These calculated values have been blurred a little, so none is exact.

For the Schottky barrier to the valence band of a PdCoO2(0001) contact to NaH(100) (remark: this method failed a lab check: a barrier's change between two metals on one substrate), approximate r²SCAN+rVV10 with HSE06 band edges yields about 4.2 eV.
Method: approximate r²SCAN+rVV10 with HSE06 band edges; property: Schottky barrier to the valence band; structure: Fd-3m LiZn(100) on P-4m2 InGaSb2(100) [zincblende (110)] (remark: this method failed a lab check: a barrier's change between two metals on one substrate); value: 0.11 eV.
The entry for PtSi/Si(001) (remark: this method failed its lab check) records the approximate r²SCAN with HSE06 band edges Schottky barrier to the valence band as 0.46 eV.
The approximate r²SCAN with HSE06 band edges functional places the Schottky barrier to the valence band for PdCu3/ZnS(001) (remark: this method failed its lab check) at about 2.71 eV.
Note on a Ni3B(010) contact to Bi2Te2Se(0001) (remark: this method failed a lab check: a barrier's change between two metals on one substrate): Schottky barrier to the valence band with approximate r²SCAN+rVV10 with HSE06 band edges is about 0.21 eV.
For an amorphous Zr0.8Er0.2O1.9/1L-MoS2 gate stack (remark: a learned potential made the glass; this method failed its lab check; 4f levels left out), the ΔE_v (semiconductor relative to the insulator) expected from approximate r²SCAN with hybrid band edges is 1.5 eV.
This section concerns Y/GaAs(001) (remark: this method failed a lab check: a barrier's change between two contacts on one III–V crystal; this method failed a lab check: a barrier's change between two nitrides or other such compounds on Si or Ge), whose Schottky barrier to the valence band in approximate r²SCAN with HSE06 band edges is 1.10 eV.
For VNi3/F-terminated diamond(111) (remark: this method failed its lab check), approximate r²SCAN with HSE06 band edges gives the Schottky barrier to the valence band as 3.99 eV.
At the approximate r²SCAN with HSE06 band edges level, the Schottky barrier to the valence band for VIr on α-Ga2O3(0001) (remark: this method failed its lab check) is about 3.69 eV.
